| crystal | symmetry | case | functional | result |
|---|---|---|---|---|
| TaCsN2 | Fd-3m, No. 227 | at 300 kelvin | ML-r2SCAN | isotopically pure lattice thermal conductivity 3.4 W/(m K) |
| PbHf3O8 | P-1, No. 2 | at 300 kelvin | ML-r2SCAN | isotopically pure lattice thermal conductivity 4.1 W/(m K) |
| Ca2Al2Se5 | P-3m1 | at 300 K | ML-r2SCAN+rVV10 | isotopically pure lattice thermal conductivity 7.8 W/(m K) |
| C2H10BGa | P212121 | temperature: 300 | ML-r2SCAN+rVV10 | mean lattice thermal conductivity with one isotope of each element at 300 K by the Boltzmann equation in r2SCAN 1.14 W/(m K) |
| Ca15P7HN22 | P-1, No. 2 | at 300 kelvin | ML-r2SCAN | isotopically pure lattice thermal conductivity 2.43 W/(m K) |
| Al2AsSe4 | P4/nnc, No. 126 | temperature: 300 | ML-r2SCAN | mean lattice thermal conductivity with one isotope of each element at 300 K by the Boltzmann equation in r2SCAN 3.01 W/(m K) |
| VSe4 | C2/c, No. 15 | at 300 kelvin | ML-r2SCAN+rVV10 | isotopically pure lattice thermal conductivity 3.07 W/(m K) |
| MgCdBe2S4 | I-42m | at 300 K | ML-r2SCAN+rVV10 | isotopically pure lattice thermal conductivity 12.8 W/(m K) |
| Hg3TeO6 | R-3, No. 148 | - | ML-r2SCAN | mean lattice thermal conductivity with one isotope of each element at 300 K by the Boltzmann equation in r2SCAN 2.17 W/(m K) |
| BiSeI | C2/m, No. 12 | - | ML-r2SCAN+D4 | mean lattice thermal conductivity with one isotope of each element at 300 K by the Boltzmann equation in r2SCAN 1.13 W/(m K) |
| ScCo3O6 | C2/m, No. 12 | - | ML-r2SCAN | mean lattice thermal conductivity with one isotope of each element at 300 K by the Boltzmann equation in r2SCAN 38 W/(m K) |
| YKO2 | R-3m, No. 166 | - | ML-r2SCAN | mean lattice thermal conductivity with one isotope of each element at 300 K by the Boltzmann equation in r2SCAN 9.2 W/(m K) |